Estimates from a network trained on simulations for materials that may not exist

* H3BSnSe2 [R-3m]: ML-PBEsol shear modulus 8.7 GPa
* Al2Ag6Y [#123]: ML-r2SCAN estimated band gap 0.00 eV
* CrTe2AsPdS [#8]: ML-vdW-DF-cx formation energy -0.25 eV per atom
* (011) Rh2Ba4O surface [#11]: an ML model of the study of adsorption in HSE06+D4 (starting from r2SCAN's structures) adsorption energy of H by HSE06+D4 -0.85 eV
* non-crystalline indium-germanium-selenium (17 at.% In, 13 at.% Ge and 70 at.% Se): ML-r2SCAN (remark: a learned potential made the glass) static dielectric constant 12.9
* (221) Be2CoV2 surface [#127]: ML-r2SCAN surface energy 3.18 J/m²
* (010) ReNa3O5 surface [#19]: ML-r2SCAN surface energy 0.44 J/m²
* LaInO3 (lanthanum indate) [#62], zirconium incorporated on the lanthanum sublattice (Zr_La), Δμ at the growth limit of lowest defect ΔH_f: ML-r2SCAN with HSE06 band edges (remark: further charges may be stable) formation energy with Fermi level in mid gap 0.75 eV
* GaAs0.75Sb0.25/AlAs0.5625P0.4375 on In0.5Ga0.5P(001): ML-HSE06+SOC (remark: this method failed a lab check) electron barrier from the first layer into the second -0.15 eV
* MgAu(110)/Cu2ZnSiS4(110): ML-r2SCAN+rVV10 with HSE06 band edges (remark: this method failed a lab check) electron barrier 1.43 eV
* NiHf3As7 [#62]: ML-r2SCAN formation energy -0.73 eV per atom
* non-crystalline Al19.67B18.44Na2.05Sr0.82O59.02: ML-r2SCAN with HSE06's shift (remark: a learned potential made the glass; this method failed a lab check) estimated Tauc gap 6.62 eV
* (10-10) Mg3YN3 surface [#194]: ML-r2SCAN ionization energy 3.40 eV
* amorphous Si64Al27Ti9 oxide: ML-r2SCAN (remark: a learned potential made the glass) estimated gap with tail states 3.24 eV
* amorphous HfO2/Co3Pb interface: ML-r2SCAN (remark: a learned potential made the glass; this method failed a lab check) effective work function 4.28 eV
* (010) Pd3GeAs surface [#26]: ML-PBEsol surface energy 1.06 J/m²
* Fe9Te8 [#164]: ML-r2SCAN plasma energy in r2SCAN 1.68 eV
* V2AlC(10-10)/BaMgF4(010): ML-r2SCAN+rVV10 with HSE06 band edges (remark: this method failed a lab check) electron barrier 2.28 eV
* InAs/In0.4375Ga0.5625As0.25Sb0.75 on GaAs(001): ML-HSE06+SOC (remark: this method failed a lab check) hole barrier from the first layer into the second -0.72 eV
* amorphous SiO2/HfO2 with an oxide layer of 75% Th and 25% B: ML-r2SCAN (remark: a learned potential made the glass; this method failed a lab check; the HfO2 is largely crystalline) threshold shift -0.379 V
* Ti3ZnRh2 [P4/mmm], (103) surface: ML-r2SCAN adsorption energy of F by r2SCAN -2.55 eV
* interface between Fe(110) and MgTiO3(10−14) (ilmenite structure): ML-r2SCAN+rVV10 with HSE06 band edges electron barrier 1.04 eV
* (110) CuMg11Sr surface [#12]: ML-RPBE adsorption energy of S by RPBE -2.16 eV
* (101) MoZrSi4 surface [#123]: ML-PBEsol surface energy 1.94 J/m²